Compound & Symmetry & Functional & Remark & Result \\
\hline
monoclinic Zn3Mo2O9(001)/hexagonal MoTe2(0001) heterojunction & - & ML-r2SCAN+rVV10 with HSE06 band edges & - & valence offset (film less substrate) -1.98 eV \\
junction between In0.0625Al0.9375As and Hg0.25Mg0.75S on a (110) In0.25Ga0.75As substrate & - & ML-HSE06+SOC & this method failed a lab check & electron barrier from the first layer into the second -0.62 eV \\
LaRhCuSn2 & P21/m & ML-DFT-r2SCAN & - & formation energy -0.66 eV per atom \\
Ag2As4O11 & C2/m & ML-DFT-r2SCAN & - & electronic permittivity 3.85 \\